ML-r2SCAN+rVV10 with HSE06 band edges predicts that Cmc21 ZrGeTe4(010) on Fm-3m Xe(111) has a valence band offset (film relative to the substrate) of 3.45 eV. ML-r2SCAN+rVV10 with HSE06 band edges gives a magnesium aluminate (111)/SrGd2O4(001) junction (remark: 4f levels left out) a valence band offset (film relative to the substrate) of -0.70 eV. ML-r2SCAN+rVV10 with HSE06 band edges predicts that a Si2CN4(100)/bismuth oxyselenide (101) junction has a valence band offset (film relative to the substrate) of -1.09 eV. ML-r2SCAN+rVV10 with HSE06 band edges gives a ferroelectric orthorhombic hafnium oxide (100)/hafnium silicate (101) junction a valence band offset (film relative to the substrate) of -0.26 eV. ML-r2SCAN+rVV10 with HSE06 band edges predicts that a hexagonal molybdenum disulfide (0001)/gallium selenide (0001) (P63/mmc) junction has a valence band offset (film relative to the substrate) of -0.22 eV. ML-r2SCAN+rVV10 with HSE06 band edges gives an aluminum carbide (0001)/Ba2ZnBi2(010) junction a valence band offset (film relative to the substrate) of -1.60 eV. ML-r2SCAN+rVV10 with HSE06 band edges predicts that Fddd Ag2SO4(111) on Pm-3m TlCl(100) has a valence band offset (film relative to the substrate) of -0.40 eV. ML-r2SCAN+rVV10 with HSE06 band edges gives P63/mmc TlInS2(0001) on F-43m LuNiSb(110) a valence band offset (film relative to the substrate) of -0.88 eV. ML-r2SCAN+rVV10 with HSE06 band edges predicts that R-3m LaCuO2(01-12) on Pnma Ca2Ge(100) has a valence band offset (film relative to the substrate) of -3.19 eV. ML-r2SCAN+rVV10 with HSE06 band edges predicts that a barium oxide (100)/tetragonal hafnium oxide (100) junction has a valence band offset (film relative to the substrate) of 0.92 eV. ML-r2SCAN+rVV10 with HSE06 band edges gives Pnma BaI2(101) on Ia-3 Sc2O3(110) a valence band offset (film relative to the substrate) of 0.89 eV. ML-r2SCAN+rVV10 with HSE06 band edges predicts that a strontium indate (001)/barium orthostannate (001) junction has a valence band offset (film relative to the substrate) of -0.34 eV.